# Values estimated by a neural network for possibly hypothetical materials (not simulated directly)

AcFTe (P63/mmc)
functional: ML-DFT-r2SCAN
atomization energy per atom: 5.38 eV atom⁻¹

Y2NiZn (P4/mmm)
functional: ML-DFT-r2SCAN
atomization energy per atom: 3.90 eV atom⁻¹

VNiZnGa (F-43m)
functional: ML-DFT-r2SCAN
atomization energy per atom: 3.61 eV atom⁻¹

Pd2PtGe3 (Pnma)
functional: ML-DFT-r2SCAN
atomization energy per atom: 4.68 eV atom⁻¹

CaYAg4 (F-43m)
functional: ML-DFT-r2SCAN
atomization energy per atom: 3.18 eV atom⁻¹

InAlSnO5 (C2/m)
functional: ML-r²SCAN+rVV10
atomization energy per atom: 5.34 eV atom⁻¹

HfTe6 (C2/m)
functional: ML-DFT-r2SCAN
atomization energy per atom: 3.24 eV atom⁻¹

YbNiSi2 (Cmcm)
functional: ML-DFT-r2SCAN
atomization energy per atom: 4.77 eV atom⁻¹

Nd2Ge2O7 (C2/m)
functional: ML-r²SCAN+rVV10
atomization energy per atom: 6.20 eV atom⁻¹

Y3MoSn2 (Pnma)
functional: ML-DFT-r2SCAN
atomization energy per atom: 4.68 eV atom⁻¹

La2CoVO6 (P21/c)
functional: ML-DFT-r2SCAN
atomization energy per atom: 6.42 eV atom⁻¹

La3Rh7Pd2 (R-3m)
functional: ML-DFT-r2SCAN
atomization energy per atom: 5.45 eV atom⁻¹

Ho2Se3 (C2/c)
functional: ML-r²SCAN+rVV10
atomization energy per atom: 5.60 eV atom⁻¹

MnPd4Sn (C2/m)
functional: ML-DFT-r2SCAN
atomization energy per atom: 4.27 eV atom⁻¹

BaGe4O9 (Amm2)
functional: ML-DFT-r2SCAN
atomization energy per atom: 5.11 eV atom⁻¹

BaPd2Sn (P63/mmc)
functional: ML-DFT-r2SCAN
atomization energy per atom: 4.08 eV atom⁻¹

MoVAl2 (F-43m)
functional: ML-DFT-r2SCAN
atomization energy per atom: 4.56 eV atom⁻¹

La3CrC3 (Cmcm)
functional: ML-DFT-r2SCAN
atomization energy per atom: 5.72 eV atom⁻¹

NaLa2PS2 (Aem2)
functional: ML-r²SCAN+rVV10
atomization energy per atom: 5.26 eV atom⁻¹

Au4C (P21/m)
functional: ML-DFT-r2SCAN
atomization energy per atom: 4.04 eV atom⁻¹

Hg4PbBi3 (I4/mmm)
functional: ML-DFT-r2SCAN
atomization energy per atom: 1.67 eV atom⁻¹

B2O5Te (C2/c)
functional: ML-DFT-r2SCAN
atomization energy per atom: 5.56 eV atom⁻¹

Zn3Al2N4 (P4/mmm)
functional: ML-DFT-r2SCAN
atomization energy per atom: 4.00 eV atom⁻¹

TlCaScCl6 (P-31c)
functional: ML-r²SCAN+rVV10
atomization energy per atom: 4.15 eV atom⁻¹